Estimates from a network trained on simulations for materials that may not exist (not first-principles results).

Ba3DyFe2P3O12F6 [P1] / ML-r2SCAN+U (remark: 4f levels left out) / predicted bandgap 2.53 eV
InSb2Te4 (01-18) surface [R-3m] / ML-r²SCAN / electron work function 4.49 eV
Si82H18 glass (2.435 g/cc) / ML-r2SCAN+rVV10 (remark: a learned potential made the glass) / formation energy 0.27 eV/atom
magnesium stannide (111)/Ti6O(0001) interface / ML-r2SCAN+rVV10 (remark: this method failed a lab check) / ideal work of separation (W_sep) 2.16 J/m2
P [Cmce], gallium dissolved at low concentration / ML-r2SCAN+rVV10 / solution enthalpy referenced to the pure solute element 0.54 eV
oxygen in cobalt at 600 K / ML-r²SCAN / grain boundary segregation free energy -1.03 eV
rock salt-type potassium bromide (110) covered by vanadium(110) / ML-r2SCAN+rVV10 with HSE06 band edges / n-type barrier height 1.06 eV
Hf2Pd on diamond(001) / ML-r²SCAN / γ_int 2.76 J/m2
As6La10S25Sr15 [P42/n] / ML-r²SCAN / valence-band hole effective mass 2.78 m_0
GeOs2Si3 [C2221] / ML-GGA-PBEsol / predicted bandgap 0.48 eV
Pb(001) on NbN(110) (rock salt structure) / ML-r2SCAN+rVV10 (remark: this method failed a lab check) / separation work 1.61 J/m2
La3NO5Th [P21/m] / ML-HSE / predicted bandgap 3.16 eV
monolayer molybdenum diselenide/hafnium nitride (100) interface / ML-r2SCAN+rVV10 with HSE06 band edges (remark: this method failed a lab check) / n-type barrier height 0.45 eV
I24Pb13Se2 (0001) surface [P-3] / ML-r²SCAN / ionization energy 6.31 eV
MnSe2 bilayer / ML-r2SCAN+rVV10 (remark: this method failed a lab check) / work of adhesion (W_ad) 0.316 J/m2
monolayer BiOBr on Ti2CCl2 / ML-r2SCAN+rVV10 / unrelaxed W_sep 0.23 J/m2
Ca2HfO6Ti (11-3) surface [P21/c] / ML-r²SCAN / r²SCAN adsorption energy of H 0.20 eV
monolayer molybdenum diselenide/hafnium(0001) interface / ML-r2SCAN+rVV10 / unrelaxed W_sep 2.11 J/m2
Fe4GePt8Se3 [Pmmm] / ML-r²SCAN / ΔH_f -0.21 eV/atom
interface of In0.1875Ga0.8125As0.3125Sb0.6875 with HgxMg1−xSe (x = 0.3125), strained to AlP0.25Sb0.75 (110) / ML-HSE06+SOC (remark: this method failed a lab check) / electron barrier from In0.1875Ga0.8125As0.3125Sb0.6875 into Hg0.3125Mg0.6875Se -0.18 eV
LiSbO3 [R3c] / ML-r²SCAN / average linear thermal expansion coefficient at 300 K 9.7 ppm/°C
K2Na2OPd2 [Pmma] / ML-r²SCAN / ΔH_f -0.49 eV/atom
AlNi6Te2 [I4mm] / ML-DFT-LDA / bulk modulus 146 GPa
crystalline Au3Cu deposited on a-HfO2 / ML-r²SCAN (remark: a learned potential made the glass) / rigid work of separation 0.60 J/m2